Estimates, from a fitted model

# ML-estimated Poisson's ratio σ; ML-estimated formation enthalpy [eV per atom]; ML-estimated melting point [K]; ML-estimated polycrystalline bulk modulus [GPa]; ML-estimated average volume per atom [Å³/atom]
Ta6Ti3Ir3C10 = 0.27, -0.61, 2569, 289, 11.33
Li2Si2S5 = 0.26, -1.1, 920, 27.3, 20.9
SnFe2Se6 = 0.25, -0.37, 1075, 53, 21.2
AgCo = 0.34, 0.25, 1285, 126, 14.32
Nb1.85Ta0.15O5 = 0.32, -2.8, 1736, 143, 14.06
CuFe3O2 = 0.34, -0.9, 1417, 141, 11.09
Ba0.42Ni4Sb4.75Sn7.25 (Im-3) = 0.27, -0.27, 1003, 84, 22.5
Ge0.99Ga0.01Te = 0.25, -0.22, 887, 36.5, 27.3
Y6WS12 = 0.29, -2.0, 1691, 74, 21.7
Ta0.2Nb0.8VMo = 0.37, -0.10, 2238, 223, 15.79
Ba0.5Zr0.5Fe2 = 0.30, -0.01, 1341, 80, 17.75
SiN = 0.20, -1.2, 1840, 87, 12.03
CrSnIr0.6Rh1.4 (I4/mmm) = 0.32, -0.36, 1676, 203, 15.08
CoFeO3 = 0.30, -1.5, 1670, 223, 9.50
Tm3NbO7 = 0.27, -3.7, 2342, 143, 12.84
Sc2PtB2 = 0.24, -1.0, 2058, 169, 13.24
PO = 0.22, -1.6, 591, 12.5, 16.57
Zn3BSb3 = 0.25, -0.01, 890, 58, 23.0
Co3Sn4 = 0.28, -0.10, 1183, 122, 17.45
Hf2MnO6 = 0.29, -3.2, 2229, 199, 11.14
TiTl2 (Fd-3m) = 0.31, -0.01, 1066, 70, 21.9
CsBa2 = 0.25, -0.02, 683, 5.2, 75.0
ZrSn (Fm-3m) = 0.30, -0.69, 1972, 102, 22.7